# Values estimated by a neural network for known or invented materials

| compound | space group | system | functional | remark | ionisation energy [eV] |
|---|---|---|---|---|---|
| (001) Lu₄N₂Te₂S surface | C2/m, monoclinic | from the bulk band edges | ML-r2SCAN | - | 5.5 |
| Ba2CrCu5S6 | C2/m | (10-1) surface, from the bulk band edges | ML-r2SCAN | - | 4.1 |
| (011) SrScAgSe₂S surface | Cmcm, orthorhombic | from the bulk band edges | ML-HSE06 | - | 5.8 |
| (101̄) C₁₇H₄₀N₈O₁₀ surface | C2, monoclinic | from the bulk band edges | ML-r2SCAN+U | - | 5.8 |
| (111) SrSe₂ surface | C2/c, monoclinic | from the bulk band edges | ML-r2SCAN+rVV10 | - | 4.8 |
| Ca2MgSi2O7 | P21/c | (100) surface, from the bulk band edges | ML-r2SCAN | - | 6.4 |
| SrEr2O4 | Fd-3m | (110) surface, from the bulk band edges | ML-HSE06 | 4f levels left out | 5.0 |
| (101) LaZn₂PN₄ surface | I4̄2m, tetragonal | from the bulk band edges | ML-HSE06 | - | 3.2 |
| (011̄5) SrGa₂S₄ surface | R3̄, rhombohedral | from the bulk band edges | ML-HSE06 | - | 6.9 |
| (100) PrLa₃Te₆ surface | Pm, monoclinic | from the bulk band edges | ML-r2SCAN | 4f levels left out | 4.9 |
| (210) δ1-LiZnPO₄ surface | - | from the bulk band edges | ML-r2SCAN | - | 7.6 |
| (101) Y₆Cd₃SiS₁₄ surface | Cmmm, orthorhombic | from the bulk band edges | ML-HSE06 | - | 6.3 |